To the reader: each result here is what a machine-learned model estimates the named functional would give, not a calculation or measurement. Some random noise has been added.

Entry for the Al3Sc(111)/TiSi2(111) (C54 structure) junction incorporating 9.6e14 N atoms per square centimetre (remark: not checked against measurements): surrogate r2SCAN relaxed separation work (lower of the values for leaving the impurity on the film or on the substrate) = about 1.19 J/m².
The work of adhesion (energy per area to part the interface into relaxed surfaces, leaving the impurity where the energy is lower) that surrogate r2SCAN assigns to the Rh(111)/TiSi(110) (FeB structure) interface with N at a coverage of 0.65 ML (remark: not checked against measurements) is 2.89 J/m².
For In(101) deposited over Al at an areal density of 7.0 nm^-2 on NaF(001) (rock salt structure) (remark: not checked against measurements), we find the surrogate r2SCAN work of separation to be about 0.5 J/m2.
Question: For the interface between Tl(0001) and Ti-ended 211 MAX-type Ti2AlC(0001) containing 13.8 atoms of H per square nanometre (remark: not checked against measurements), what is the relaxed adhesion energy (work per area to split the interface, minimized over which surface keeps the impurity) in surrogate r2SCAN? Answer: about 0.4 J/m².
System: Cu(001) bonded to MoB(112) (α-MoB structure) with 9.1 Cl atoms per square nanometre in between (remark: this method has passed no lab check, and failed one on pairs that react); functional: surrogate r2SCAN+rVV10; relaxed work of adhesion: 1.2 J/m².
Surrogate r2SCAN puts the work of adhesion (energy per area to part the interface into relaxed surfaces, leaving the impurity where the energy is lower) for the TiAl(101)-on-polar orthorhombic hafnia-type HfO2(210) interface carrying 0.25 ML of B (remark: not checked against measurements) at 1.6 J/m2.
With exchange and correlation described by surrogate r2SCAN, the relaxed interfacial work of separation for an overlayer of Bi(0001) on Ti2N(111) (anti-rutile structure) with H at 2.12 monolayer coverage at the buried interface (remark: not checked against measurements) is 0.1 J/m².
Surrogate r2SCAN+rVV10 | a film of Au(111) on Mo-ended A15-type Mo3Si(001) with 0.40 ML of F at the interface (remark: this method has passed no lab check, and failed one on pairs that react) | separation energy per unit area (after relaxation, impurity kept on the side that minimizes the energy) | 1.05 J/m2
